Machine-learning estimates for possibly hypothetical materials (not calculations).

Crystal  Symmetry  Functional  Remark  Result
AlN(101̄0)–ZrIr₂ interface  -  ML-r2SCAN  -  interfacial energy σ 2.00 J m-2
LiVO2(IO3)2·H2O  P212121  ML-HSE06  -  estimated bandgap energy 4.39 eV
amorphous Si75Al25 oxynitride with 36% N  -  ML-r2SCAN  a learned potential made the glass  ΔE_form -2.19 eV/atom
CoRuAlGe  F4̄3m  ML-r2SCAN  -  estimated bandgap energy 0.00 eV